Calculated results with some random noise added

According to approximate HSE06, the Si_N-Si_N complex in β-Si3N4 has an energy gain upon Si_N(-1) + Si_N(-1) → Si_N–Si_N(-2) of 0.12 eV.
According to approximate HSE06, the Cu monovacancy as a nearest neighbour of the O vacancy in cuprite Cu2O (remark: the host may rearrange around v_Cu(0)) has a binding energy (positive if they attract) (Fermi level at the valence band's top) of -0.2 eV.
At the approximate HSE06 level, the Li_Mg substitutional defect and the Na-on-Mg substitution on neighbouring sites in MgO (Fm-3m) shows a charge-conserving binding energy for Li_Mg(-1) + Na_Mg(-1) → Li_Mg–Na_Mg(-2) of -0.34 eV.
According to approximate HSE06, the K-on-Sn substitution paired with a single H interstitial at nearest-neighbour distance in litharge-type SnO has a Fermi-level-dependent binding energy at mid-gap of 0.45 eV.
At the approximate HSE06 level, the F_O-Sn_Zn complex in wurtzite ZnO (P63mc) shows a reaction energy gain for F_O(+1) + Sn_Zn(+1) + e⁻ → F_O–Sn_Zn(+1) of 0.94 eV.
According to approximate HSE06, the La vacancy paired with N occupying one O site at nearest-neighbour distance in hexagonal La2O3 (remark: N_O(+4) may not be converged) has a binding energy (positive if they attract) (N_O(+4) + v_La(-3) → N_O–v_La(+1)) of 3.32 eV.
According to approximate HSE06, the V_B-H_i pair in c-BN has a stabilization energy of the pair in v_B(0) + H_i(+1) → v_B–H_i(+1) of 4 eV.
At the approximate r2SCAN level, Cl migration by the vacancy mechanism in ZnS (F-43m) (zinc-blende, on S's site, paired with a vacancy of S, charge +3) (remark: The guest and the vacancy have formal charges of one sign, so they may repel, and be kept together only by the definition) shows a migration enthalpy (in all three dimensions) of 1.75 eV.
According to approximate HSE06, substitutional C on the O site next to substitutional Fe on the Ga site in β-Ga2O3 has a binding energy for C_O(-1) + Fe_Ga(-1) → C_O–Fe_Ga(-2) of -0.94 eV.
At the approximate HSE06 level, zirconium at a hafnium site paired with a V_O vacancy in baddeleyite-type HfO2 shows a binding energy associated with Zr_Hf(0) + v_O(0) → Zr_Hf–v_O(0) of 0.13 eV.
According to approximate HSE06, the P_C substitutional defect paired with substitutional P on the Si site at nearest-neighbour distance in 4H-SiC has a binding energy (positive if they attract) (P_C(+1) + P_Si(+1) + 2 e⁻ → P_C–P_Si(0)) of 0.9 eV.
According to approximate HSE06, one Si atom in place of a host Zr atom directly beside Sc occupying one Zr site in monoclinic ZrO2 (P21/c) (remark: the host may rearrange around Sc_Zr–Si_Zr(+1)) has a transition level for +1/0 relative to the VBM of 1 eV.